Approximate values: calculated results with some random noise added.

The complex binding energy for O_C¹⁻ + Sn_C⁰ → (O_C–Sn_C)¹⁻ (energy cost of separating the pair) for O on C's site next to Sn on C's site in C (Fd-3m), according to approximate DFT (r2SCAN), is 4.29 eV.
Applied to a PdZn/gallium nitride (0001) stack (remark: this method failed its lab check), approximate r2SCAN with HSE06 band edges gives the hole barrier height as about 1.60 eV.
The approximate r2SCAN+rVV10 with HSE06 band edges result for the electron barrier from MnO into BaSiF6 of rhombohedral barium hexafluorosilicate (11-20) on top of cubic manganese(II) oxide (100) is about 1.99 eV.
For the vacancy formation energy of the Sn–vacancy pair moving on the Al sublattice in Al (Fm-3m, No. 225, fcc), approximate DFT (r2SCAN) yields 0.86 eV.
In approximate hybrid DFT (HSE06), the maximum E_saddle among steps that move the dopant associated with F migration by the vacancy mechanism in ZrSiO4 (I41/amd, zircon-type, on O's site, paired with a vacancy of O, charge +1) (remark: At the highest saddle the closed shell isn't the lowest electronic state) is 3.94 eV.
The hole barrier from In0.3125Al0.6875P into Si0.125Ge0.875 that approximate HSE06+SOC assigns to the InAlP (In fraction 0.3125)/SiGe (Ge fraction 0.875) interface (substrate: Ge(110)) is about -1.35 eV.
We consider a Cu Σ3(112) grain boundary with O at interstitial site 3 (2-fold supercell), for which the approximate r2SCAN (VASP, on a learned potential's structure, cutoff ev: 450, mesh ang: 40) grain boundary segregation energy per defect is -1.0 eV.
The approximate DFT (r2SCAN) data give the Eb (solute–vacancy, positive = attractive) for the Si–vacancy pair moving on the Cu sublattice in Cu (Fm-3m, No. 225, fcc) as about 0.17 eV.
The value we adopt for the approximate r2SCAN with HSE06 band edges electron barrier height of a Ni4B3/aluminum nitride (000-1) stack (remark: this method failed its lab check) is 1.71 eV.
The electron barrier from CdTe into Hg0.625Mg0.375Te that approximate HSE06+SOC assigns to the cadmium telluride/HgMgTe (Hg fraction 0.625) interface (substrate: CdTe(001)) is -0.4 eV.
System: a nearest-neighbor V_Sn–Nb_Sn pair in cassiterite (SnO2) (remark: Nb_Sn–v_Sn can rearrange into a lower defect; v_Sn(-4) may not be converged; v_Sn can rearrange into a lower defect); functional: approximate DFT (r2SCAN); complex binding energy for Nb_Sn¹⁺ + V_Sn⁴⁻ → (Nb_Sn–V_Sn)³⁻ (energy cost of separating the pair): 3.03 eV.
For a nearest-neighbor Sr_Hf–N_O pair in ordered Hf0.5Zr0.5O2 (Pc, No. 7, an ordered alloy), we find the approximate hybrid DFT (HSE06) ε(3−/1−) − Ev to be about 2.83 eV.
With exchange and correlation described by approximate DFT (r2SCAN), the Gibbs energy of GB segregation for Li-doped Ti at 550 K is about -0.01 eV.
The approximate DFT (r2SCAN) complex binding energy for N_O¹⁺ + P_Si¹⁺ → (N_O–P_Si)²⁺ (energy cost of separating the pair) for a nearest-neighbor P_Si–N_O pair in zircon-type ZrSiO4 is 0.1 eV.
Checked the approximate DFT (r2SCAN) energy barrier for three-dimensional migration for Ta interstitial migration in SiC (F-43m, No. 216, 3C, +4 charge state, unpaired electrons: 1) and got about 2.49 eV.
